# Output of a DFT surrogate for possibly hypothetical materials

- AlInScY [P4mm, no. 99]: ML-r2SCAN meta-GGA predicted energy band gap 0.00 eV
- CrWSi4 [P4/mmm, no. 123]: ML-r2SCAN meta-GGA E_f -0.27 eV atom⁻¹
- P4/mmm TiAlN2(001) [rock salt (100)] on I-42d CuGaSe2(101): ML-r²SCAN+rVV10 (remark: this method failed a lab check) work of separation 1.31 J/m2
- AgMg2GaSe4 [I-42m]: ML-r2SCAN meta-GGA average LTC at room temperature excluding isotope scattering, from r2SCAN Boltzmann transport calculations 2.59 W/(m·K)
- KInS2 [R-3c], (01-15) surface: ML-r2SCAN meta-GGA ionisation energy 5.08 eV
- Pt3Sn (111)/YOF (0001) (rhombohedral oxyfluoride structure) interface: ML-r²SCAN+rVV10 (remark: this method failed a lab check) work of separation 0.47 J/m2
- RhPt3CuCo6In4 [P-42m, no. 111]: ML-DFT (PBEsol) bulk modulus K 182 GPa
- K4O2F2 [C2/m, no. 12]: ML-r²SCAN+rVV10 effective mass of electrons 1.00 mₑ
- Y4As2Se3(3 -1 4) [P1, no. 1]: ML-r²SCAN+rVV10 surface energy per unit area 0.76 J/m2
- TlCrMo2O8 [P-3m1]: ML-r²SCAN+U hole effective mass 6.2 mₑ
- In8Zn7BeP8S8(2 -1 4) [P1, no. 1]: ML-r2SCAN meta-GGA surface energy per unit area 0.62 J/m2
- a-HfO2–BiNi interface: ML-r2SCAN meta-GGA (remark: a learned potential made the glass) unrelaxed work of separation 0.11 J/m2